a-Al0.8Tm0.2O1.5/4H-SiC gate stack by ML-r2SCAN with hybrid band edges (remark: a learned potential made the glass; this method failed a lab check; 4f levels left out) -> electron barrier 0.90 eV
Cd(0001)/TaSi2(0001) interface by ML-r2SCAN+rVV10 (remark: this method failed a lab check) -> work of separation 1.76 J/m²
GeSi2Te5 (P-3m1, no. 164), (10-11) face by ML-r2SCAN+rVV10 -> surface energy 0.30 J/m²
SrPd2Au4 (I4/mmm) by ML-r2SCAN meta-GGA -> phonon-limited resistivity at 300 K 13.8 μΩ cm
NbRh3(110)/Sb2S3(100) contact by ML-r2SCAN+rVV10 with HSE06 band edges (remark: this method failed a lab check) -> electron barrier 0.91 eV
PbTiO3–BaTiO3 heterointerface, (001) orientation, at the in-plane lattice constant of KTaO3 by an ML model of a dielectric-dependent hybrid + SOC (remark: this method failed a lab check) -> electron barrier from the first layer into the second -0.05 eV
P4/mmm MnAl(201) on C2/c Pd5B2(201), fit 3 by ML-r2SCAN+rVV10 (remark: this method failed a lab check) -> work of separation 3.56 J/m²
a-Al2O3 covered by crystalline Zr3Pd, interfacial oxygen 4.5 nm⁻² by ML-r2SCAN meta-GGA (remark: a learned potential made the glass; this method failed a lab check) -> effective work function 3.62 eV
amorphous Si83Se17 oxide by ML-r2SCAN meta-GGA (remark: a learned potential made the glass) -> static dielectric constant 4.22
β-Al1.25Ga0.75O3/β-Al0.5Ga1.5O3 on β-Al0.5In0.5GaO3(−201) by an ML model of a dielectric-dependent hybrid + SOC (remark: this method failed a lab check) -> electron barrier from the first layer into the second -0.66 eV
YZr2NbC4 (R-3m, no. 166), neutral vacancy on the carbon sublattice, C-rich by ML-r2SCAN meta-GGA -> formation energy 0.18 eV
amorphous Mo65Si26La9 oxide by ML-r2SCAN meta-GGA (remark: a learned potential made the glass) -> formation energy -2.52 eV/atom
Os(10-10)/1L-WSSe (Se side down) by ML-r2SCAN+rVV10 -> unrelaxed work of separation 1.35 J/m²
RbAgCeF6 (P312, no. 149) by ML-r2SCAN meta-GGA -> electron effective mass 48 electron masses
Ti2HgO (R-3m, no. 166), (10-14) face by ML-r2SCAN meta-GGA -> work function 3.77 eV
La2YMgC (P4/mmm, no. 123) by ML-HSE06 hybrid DFT -> estimated band gap 0.00 eV